Estimates, from a fitted model

# ML-estimated band-gap energy [eV]
Cu0.06Ag1.94Se: 0.41
BiTe$_{0.05}$S$_{0.95}$I: 1.5
TiV$_{2}$O$_{7}$: 2.3
LiSi$_{1.76}$Ge$_{0.24}$N$_{3}$: 5.7
InBi$_{2}$ClSe$_{4}$: 1.1
BaGeN$_{2}$ (Cmce): 3.3
Sr$_{2}$B$_{4}$H$_{2}$O$_{9}$: 6.4
NaSn$_{3}$Sb$_{3}$P$_{2}$Se$_{13}$: 1.3
P$_{6}$H$_{30}$WN$_{6}$O$_{24}$: 4.7
BaLaCuS$_{3}$: 2.4
GeO: 2.0
Tl2In2SnO6: 2.8
As$_{1.2}$N$_{0.8}$: 1.6
Sn$_{0.9}$Ge$_{0.1}$Se: 0.8
HoEr$_{0.5}$Sc$_{0.5}$S$_{3}$: 1.9
Ba$_{2}$LuSbO$_{6}$: 4.3
K$_{0.02}$Rb$_{0.98}$H$_{2}$Cl$_{3}$O$_{9}$: 7.8
LiMgH3: 4.9
Bi$_{0.75}$Y$_{0.25}$VO$_{4}$: 2.6
Tl$_{4}$P$_{2}$S$_{11}$: 2.3
Rb2LiDyCl6: 7.1
Mg0.32Mn0.68GeP2: 1.1
Ba$_{0.9}$Mn$_{0.1}$PS$_{3}$: 3.3
WO2.6F0.4: 3.4